Estimated by a model fitted to DFT

I4_1/amd WB (001)/P4/mmm CuAu (001) by ML-estimated r2SCAN+rVV10 → work of separation W_sep 3.95 J m⁻²
P6_3/mmc Pt2B (0001)/Ibam SiS2 (100) by ML-estimated r2SCAN+rVV10 (remark: this method failed a lab check: work of separation) → work of separation W_sep 0.75 J m⁻²